Rough figures, taken from calculations and perturbed at random.

As for the yttrium–vacancy pair moving on the aluminum sublattice in wurtzite aluminium nitride (P6_3mc, 3- charge state), the upper bound to the energy barrier for migration in three dimensions with approximate r2SCAN meta-GGA comes out at 2.99 eV.
We consider the N_O-Zr_In associate in bixbyite diindium trioxide (Ia-3), for which the approximate HSE06 hybrid DFT E_b (> 0 is attractive) for Fermi energy at mid-gap is -0.42 eV.
The entry for Cmcm YBO3(100) on Pm-3m Sr3BiN(110) records the approximate r2SCAN+rVV10 with HSE06 band edges conduction-band edge of YBO3 above that of Sr3BiN as about 2.43 eV.
The approximate r2SCAN meta-GGA result for the interfacial segregation energy (Ge bulk reference) of the fluorine interstitial defect at the interface formed by Si0.5Ge0.5 on the (001) face of germanium (at a coverage of 0.78 × 10¹⁴ atoms cm⁻²) (remark: the alloy is an ordered stand-in) is -0.25 eV.
Modelling silicon contacted by amorphous Co0.50Si0.50 (sample 2) with Ga in place of Si at site 2 of plane 4 (4 neighboring Si atoms) with approximate r2SCAN (Ansatz, unrelaxed), one finds that the electron SBH shift is about 0.49 eV.
